Estimated by a model fitted to DFT

Formula, Symmetry, System, Theory, Remark, Transition level above valence band (-1/-2) [eV]
α-Al2O3, R-3c, Ni_Al substitutional defect as a nearest neighbour of a single C atom replacing O, ML-HSE06, shallow levels aren't counted, 4.66